# ML estimates for possibly hypothetical materials (not simulated directly)

We ran ML-r2SCAN+rVV10 on Pbam Pb3O4(110) on P-3m1 MgBr2(0001) (remark: this method failed a lab check) and found that its ideal work of separation (W$_{sep}$) is 0.19 J/m2.
We ran ML-r2SCAN+rVV10 on a film of tetragonal Mo$_{5}$Si$_{3}$(100) on tetragonal In(001) (remark: this method failed a lab check) and found that its ideal work of separation (W$_{sep}$) is 2.49 J/m2.
When P4/mmm TiAl(110) on P4/nmm Ta2Se(001) is calculated with ML-r2SCAN+rVV10 (remark: this method failed a lab check), the ideal work of separation (W$_{sep}$) is 1.06 J/m2.
We ran ML-r2SCAN+rVV10 on Fm-3m ScB12(100) on P-3m1 CaCd2Sb2(0001), fit 3 (remark: this method failed a lab check) and found that its ideal work of separation (W$_{sep}$) is 1.23 J/m2.
When a film of orthorhombic Pd$_{3}$S(111) on cubic CaO(100) is calculated with ML-r2SCAN+rVV10 (remark: this method failed a lab check), the ideal work of separation (W$_{sep}$) is 1.12 J/m2.
We ran ML-r2SCAN+rVV10 on a film of cubic KMgF$_{3}$(110) on cubic IrAs$_{3}$(100) (remark: this method failed a lab check) and found that its ideal work of separation (W$_{sep}$) is 0.43 J/m2.
When a film of orthorhombic SrGa$_{2}$Te$_{4}$(010) on cubic GaSb(110) is calculated with ML-r2SCAN+rVV10 (remark: this method failed a lab check), the ideal work of separation (W$_{sep}$) is 0.34 J/m2.
When a film of tetragonal Gd$_{2}$BiO$_{2}$(103) on tetragonal FePt(101) is calculated with ML-r2SCAN+rVV10 (remark: this method failed a lab check), the ideal work of separation (W$_{sep}$) is 1.94 J/m2.
When a film of trigonal Ta$_{2}$C(01$\bar{1}$1) on GaSe(0001) (P6$_{3}$/mmc) is calculated with ML-r2SCAN+rVV10 (remark: this method failed a lab check), the ideal work of separation (W$_{sep}$) is 0.76 J/m2.
When Pnma BiCuS2(001) on Pm-3m BaSnO3(100) is calculated with ML-r2SCAN+rVV10 (remark: this method failed a lab check), the ideal work of separation (W$_{sep}$) is 0.80 J/m2.
When a film of hexagonal YbSi$_{2}$(11$\bar{2}$0) on cubic TaN(100) is calculated with ML-r2SCAN+rVV10 (remark: this method failed a lab check), the ideal work of separation (W$_{sep}$) is 1.70 J/m2.
When a film of orthorhombic LaOS(111) on cubic ZnTe(110), lattice match 2 is calculated with ML-r2SCAN+rVV10 (remark: this method failed a lab check), the ideal work of separation (W$_{sep}$) is 0.50 J/m2.
We ran ML-r2SCAN+rVV10 on a film of cubic PbS(110) on trigonal SrMg$_{2}$Bi$_{2}$(0001) (remark: this method failed a lab check) and found that its ideal work of separation (W$_{sep}$) is 0.79 J/m2.
We ran ML-r2SCAN+rVV10 on a film of W(110) (Im$\bar{3}$m) on trigonal CaO$_{2}$H$_{2}$(0001) (remark: this method failed a lab check) and found that its ideal work of separation (W$_{sep}$) is 0.62 J/m2.
When a film of cubic ScAuSn(100) on orthorhombic Cu$_{3}$AsS$_{4}$(010) is calculated with ML-r2SCAN+rVV10 (remark: this method failed a lab check), the ideal work of separation (W$_{sep}$) is 1.45 J/m2.
We ran ML-r2SCAN+rVV10 on a film of monoclinic NdPO$_{4}$(001) on cubic AgI(111)B (remark: this method failed a lab check) and found that its ideal work of separation (W$_{sep}$) is 0.44 J/m2.
When a film of rhombohedral RbHoS$_{2}$(10$\bar{1}$4) on rhombohedral RbLuSe$_{2}$(10$\bar{1}$4) is calculated with ML-r2SCAN+rVV10 (remark: this method failed a lab check), the ideal work of separation (W$_{sep}$) is 0.84 J/m2.
When a film of hexagonal V$_{2}$AlC(0001) on hexagonal Zr$_{5}$Si$_{3}$(0001) is calculated with ML-r2SCAN+rVV10 (remark: this method failed a lab check), the ideal work of separation (W$_{sep}$) is 4.24 J/m2.
When Fm-3m Pt(100) on I-4 ZnIn2Te4(100) is calculated with ML-r2SCAN+rVV10 (remark: this method failed a lab check), the ideal work of separation (W$_{sep}$) is 2.40 J/m2.
We ran ML-r2SCAN+rVV10 on a film of tetragonal MgF$_{2}$(100) on cubic SiGe(110) (remark: this method failed a lab check) and found that its ideal work of separation (W$_{sep}$) is 0.55 J/m2.
We ran ML-r2SCAN+rVV10 on a film of cubic Au(111) on cubic LaPt$_{2}$(111) (remark: this method failed a lab check) and found that its ideal work of separation (W$_{sep}$) is 2.94 J/m2.
When a film of tetragonal Zr$_{2}$Ni(110) on cubic Ir$_{2}$P(111) is calculated with ML-r2SCAN+rVV10 (remark: this method failed a lab check), the ideal work of separation (W$_{sep}$) is 4.76 J/m2.
When a film of monoclinic NbSb$_{2}$(001) on cubic HfO$_{2}$(110) is calculated with ML-r2SCAN+rVV10 (remark: this method failed a lab check), the ideal work of separation (W$_{sep}$) is 1.77 J/m2.
When a film of tetragonal ZnSnSb$_{2}$(110) on cubic TiPtGe(100) is calculated with ML-r2SCAN+rVV10 (remark: this method failed a lab check), the ideal work of separation (W$_{sep}$) is 1.91 J/m2.
When a film of orthorhombic NiSi(001) on cubic LiCl(100) is calculated with ML-r2SCAN+rVV10 (remark: this method failed a lab check), the ideal work of separation (W$_{sep}$) is 0.34 J/m2.
We ran ML-r2SCAN+rVV10 on a film of tetragonal MoO$_{2}$(100) on orthorhombic Sr$_{2}$Nb$_{2}$O$_{7}$(010) (remark: this method failed a lab check) and found that its ideal work of separation (W$_{sep}$) is 0.36 J/m2.
We ran ML-r2SCAN+rVV10 on a film of orthorhombic Nb$_{2}$C(100) on rhombohedral KPrO$_{2}$(10$\bar{1}$4) (remark: this method failed a lab check) and found that its ideal work of separation (W$_{sep}$) is 1.66 J/m2.
When a film of cubic ZrRu(110) on tetragonal SrS$_{2}$(112) is calculated with ML-r2SCAN+rVV10 (remark: this method failed a lab check), the ideal work of separation (W$_{sep}$) is 2.53 J/m2.
We ran ML-r2SCAN+rVV10 on a film of tetragonal CdGeAs$_{2}$(110) on tetragonal K$_{2}$PdCl$_{4}$(001) (remark: this method failed a lab check) and found that its ideal work of separation (W$_{sep}$) is 0.13 J/m2.
We ran ML-r2SCAN+rVV10 on a film of rhombohedral KYS$_{2}$(0001) on cubic Mg$_{2}$GeO$_{4}$(110) (remark: this method failed a lab check) and found that its ideal work of separation (W$_{sep}$) is 0.70 J/m2.
When a film of trigonal MgI$_{2}$(01$\bar{1}$1) on orthorhombic Si$_{2}$CN$_{4}$(100) is calculated with ML-r2SCAN+rVV10 (remark: this method failed a lab check), the ideal work of separation (W$_{sep}$) is 0.53 J/m2.
We ran ML-r2SCAN+rVV10 on Fm-3m SrS(100) on Fd-3m Ge(110), fit 2 (remark: this method failed a lab check) and found that its ideal work of separation (W$_{sep}$) is 0.42 J/m2.